Estimates, from a fitted model

# ML-estimated band gap energy [electron-volts]; ML-estimated static permittivity; ML-estimated enthalpy of formation [eV/atom]; ML-estimated highest zone-center phonon frequency [cm⁻¹]
CuGa0.76In0.24Te2 = 1.21 12 -0.35 210
CdNa1.94K0.06O2 (P-3m1, No. 164) = 3.00 10 -1.5 477
Yb0.92Y0.08O = 0.27 22 -3.2 369
KSrP0.75As0.25S4 = 3.39 9 -1.3 563
NaCd4Sb3 = 0.33 26 -0.18 155
Ag6Ga4Hg3S18Si3 = 2.43 11 -0.58 533
Ge0.28Te0.28Zn0.72Se0.72 = 1.55 13 -0.58 255
Li2EuGeSe4 = 2.21 11 -1.3 341